Machine-learning estimates, not calculations

A lithium–yttrium defect pair (Li_{i}–Y_{Zr}) in ZrSiO4 (#141) was studied in ML-HSE06, where its binding energy (positive if they attract) (Y_Zr(-1) + Li_i(-1) → Y_Zr–Li_i(-2)) equals -0.13 eV.
Within ML-estimated HSE06, In on Ga's site next to interstitial Li in β-Ga2O3 (C2/m) is found to have a binding energy (positive if they attract) (Fermi level at mid-gap) of 0.03 eV.